Approximate values from a learned model for real and hypothetical materials:

Within ML-r2SCAN+rVV10, MgZnNiPtS4 (No. 6) is found to have a shear modulus μ of 26.6 GPa. Within ML-r²SCAN, the MgCu2/GaSb(110) interface is found to have an interface energy of 0.51 J m⁻².